Machine-learning estimates, not calculations

Within ML-r²SCAN+rVV10, Fm-3m Ni(111) on Pm-3m VTc(110) is found to have a work of separation of 5.4 J/m².

the cubic Pd13Te3(100)/B1 NdSb(100) interface was studied in ML-r²SCAN+rVV10, where its work of separation equals 2.3 J/m².